ML-DFT (r2SCAN) gives Al1 C4 Ga3 Y2 in P-4m2, #115 a B_0 of 145 GPa.
ML-r²SCAN+rVV10 predicts that Ga3 In1 Se5 in I2_12_12_1, #24 has a B_0 of 33 GPa.
ML-DFT (r2SCAN) gives La5 Mg2 in C2/c, #15 a B_0 of 27 GPa.
ML-DFT (r2SCAN) gives Cd2Si(P2O7)2 in C2/c a B_0 of 57 GPa.
ML-DFT (r2SCAN) predicts that Mg1 Pt6 Tl1 in Fm-3m, #225 has a B_0 of 205 GPa.
ML-DFT (r2SCAN) predicts that Ag4 Bi3 F19 in Pmc2_1, #26 has a B_0 of 34 GPa.
ML-r²SCAN+U predicts that RbH39C16N2O13 in C2, #5 has a B_0 of 18 GPa.
ML-DFT (r2SCAN) gives Al1 C3 Te2 Ti14 in Pmm2, #25 a B_0 of 136 GPa.